Learned estimates of DFT results (not simulated directly):

Q: What does ML-r²SCAN+rVV10 with HSE06 band edges give for Ibam silicon disulfide (100) grown on P63/mmc boron nitride (0001)?
A: The VBO (film − the substrate) is -0.2 eV.

Q: What does ML-r²SCAN+rVV10 with HSE06 band edges give for Fm-3m lead sulfide (110) grown on Pnma antimony selenide (100)?
A: The VBO (film − the substrate) is 0.9 eV.

Task: estimate the ML-r²SCAN+rVV10 with HSE06 band edges result for F-43m CdSe(110) on Fm-3m SrF2(111).
Answer: VBO (film − the substrate) 4.1 eV

Q: What does ML-r²SCAN+rVV10 with HSE06 band edges give for Fm-3m argon (110) grown on Pnma SrGd2O4 (100), coincidence cell 2 (remark: 4f levels left out)?
A: The VBO (film − the substrate) is -6.1 eV.

Q: What does ML-r²SCAN+rVV10 with HSE06 band edges give for I-42m copper cadmium germanium selenide (001) grown on R-3m GST124 (0001), coincidence cell 2?
A: The VBO (film − the substrate) is -0.3 eV.

Task: estimate the ML-r²SCAN+rVV10 with HSE06 band edges result for Pmc21 InGaN2(110) [wurtzite (10-10)] on I-43d Th3P4(100), fit 2.
Answer: VBO (film − the substrate) -1.3 eV

Task: estimate the ML-r²SCAN+rVV10 with HSE06 band edges result for C2/m manganese phosphorus trisulfide (001) grown on P42/nmc hafnium oxide (001).
Answer: VBO (film − the substrate) 2.1 eV

Q: What does ML-r²SCAN+rVV10 with HSE06 band edges give for I-42d zinc tin arsenide (101) grown on I41/amd titanium dioxide (101)?
A: The VBO (film − the substrate) is 3.2 eV.

Task: estimate the ML-r²SCAN+rVV10 with HSE06 band edges result for F-43m boron arsenide (110) grown on C2/m lutetium pyrosilicate (110).
Answer: VBO (film − the substrate) 4.1 eV

Task: estimate the ML-r²SCAN+rVV10 with HSE06 band edges result for P63/mmc tungsten disulfide (0001) grown on P63mc indium nitride (10-10).
Answer: VBO (film − the substrate) 0.2 eV

Task: estimate the ML-r²SCAN+rVV10 with HSE06 band edges result for F-43m gallium phosphide (100) grown on Pmc21 AlInN2 (100) [wurtzite (11-20)].
Answer: VBO (film − the substrate) 0.7 eV

Q: What does ML-r²SCAN+rVV10 with HSE06 band edges give for F-43m aluminum phosphide (110) grown on F-43m TiPtGe (110)?
A: The VBO (film − the substrate) is -1.1 eV.

Q: What does ML-r²SCAN+rVV10 with HSE06 band edges give for Fm-3m tin telluride (110) grown on Ama2 Sr2SnS4 (100)?
A: The VBO (film − the substrate) is 2.4 eV.

Task: estimate the ML-r²SCAN+rVV10 with HSE06 band edges result for P42/ncm gold(I) bromide (001) grown on I-42d silica (100).
Answer: VBO (film − the substrate) 3.9 eV

Q: What does ML-r²SCAN+rVV10 with HSE06 band edges give for Fm-3m lead fluoride (111) grown on P3221 silica (10-10), coincidence cell 2?
A: The VBO (film − the substrate) is 1.2 eV.

Task: estimate the ML-r²SCAN+rVV10 with HSE06 band edges result for Fm-3m BaSe(100) on P63/mmc SrIn2P2(0001).
Answer: VBO (film − the substrate) -1.8 eV